# A fitted model's guesses for possibly hypothetical materials

1. amorphous Y62Hf38 oxynitride with 15% N: ML-r2SCAN+rVV10 (remark: a learned potential made the glass) E 122 GPa
2. amorphous SnO2-GeO2-ZnO (molar ratio 61:32:7): ML-r2SCAN+rVV10 (remark: a learned potential made the glass) E 104 GPa
3. amorphous ZnO-In2O3-B2O3 (molar ratio 59.2:26.1:14.8): ML-r2SCAN+rVV10 (remark: a learned potential made the glass) E 92 GPa
4. amorphous Se82S18: ML-r2SCAN+rVV10 (remark: a learned potential made the glass) E 10.9 GPa
5. amorphous Al2O3-SrO-SiO2 (molar ratio 37.9:48.3:13.8): ML-r2SCAN+rVV10 (remark: a learned potential made the glass) E 81 GPa
6. amorphous Hf39Zr32Mg18Zn11 oxide: ML-r2SCAN+rVV10 (remark: a learned potential made the glass) E 137 GPa
7. amorphous Al51Ba35Zr14 oxide: ML-r2SCAN+rVV10 (remark: a learned potential made the glass) E 72 GPa
8. amorphous Se50S34Ge11Te5: ML-r2SCAN+rVV10 (remark: a learned potential made the glass) E 11.8 GPa
9. amorphous Al0.47La0.28Zr0.19Hf0.06O0.65N0.65: ML-r2SCAN+rVV10 (remark: a learned potential made the glass) E 122 GPa
10. amorphous Sn44Al33In14Ga9 oxide: ML-r2SCAN+rVV10 (remark: a learned potential made the glass) E 137 GPa
11. amorphous In53Zn35Si12 oxide: ML-r2SCAN+rVV10 (remark: a learned potential made the glass) E 99 GPa
12. amorphous GeO2-TeO2 (46 mol% TeO2, balance GeO2): ML-r2SCAN+rVV10 (remark: a learned potential made the glass) E 50.6 GPa